Surrogate-model predictions (not calculations).

ML-DFT-r2SCAN run on amorphous silicon aluminum oxide (Al/(Si+Al) = 0.04) (remark: a learned potential made the glass) finished: ΔEf = -2.92 eV/atom
ML-DFT-r2SCAN run on amorphous Si65Ta35 oxynitride with 22% N (remark: a learned potential made the glass) finished: ΔEf = -2.42 eV/atom
ML-DFT-r2SCAN run on amorphous silicon strontium aluminum oxide (Sr/(Si+Sr+Al) = 0.32, Al/(Si+Sr+Al) = 0.1) (remark: a learned potential made the glass) finished: ΔEf = -3.10 eV/atom
ML-DFT-r2SCAN run on amorphous SiTaTiON (18.7 at.% Si, 12.2 at.% Ta, 3.1 at.% Ti, 50.2 at.% O and 15.9 at.% N) (remark: a learned potential made the glass) finished: ΔEf = -2.41 eV/atom
ML-DFT-r2SCAN run on amorphous SiScON (27.9 at.% Si, 10.8 at.% Sc, 39.8 at.% O and 21.4 at.% N) (remark: a learned potential made the glass) finished: ΔEf = -2.39 eV/atom
ML-DFT-r2SCAN run on amorphous Si68Y32 oxide (remark: a learned potential made the glass) finished: ΔEf = -3.19 eV/atom
ML-r2SCAN+D3 run on amorphous Ge–As–Se (6 at.% Ge, 25 at.% As and 69 at.% Se) (remark: a learned potential made the glass) finished: ΔEf = -0.04 eV/atom
ML-r2SCAN+D3 run on amorphous Ge–Si–Te–Se (9 at.% Ge, 23 at.% Si, 31 at.% Te and 37 at.% Se) (remark: a learned potential made the glass) finished: ΔEf = -0.16 eV/atom
ML-DFT-r2SCAN run on amorphous aluminum yttrium tantalum silicon oxide (Y/(Al+Y+Ta+Si) = 0.26, Ta/(Al+Y+Ta+Si) = 0.22, Si/(Al+Y+Ta+Si) = 0.17) (remark: a learned potential made the glass) finished: ΔEf = -3.24 eV/atom
ML-DFT-r2SCAN run on amorphous SiTaSrON (15.9 at.% Si, 12.9 at.% Ta, 5.1 at.% Sr, 60.2 at.% O and 6 at.% N) (remark: a learned potential made the glass) finished: ΔEf = -2.82 eV/atom
ML-r2SCAN+D3 run on amorphous Bi–Sb–Te (16 at.% Bi, 24 at.% Sb and 60 at.% Te) (remark: a learned potential made the glass) finished: ΔEf = -0.08 eV/atom
ML-DFT-r2SCAN run on amorphous silicon aluminum titanium oxide (Al/(Si+Al+Ti) = 0.43, Ti/(Si+Al+Ti) = 0.03) (remark: a learned potential made the glass) finished: ΔEf = -2.99 eV/atom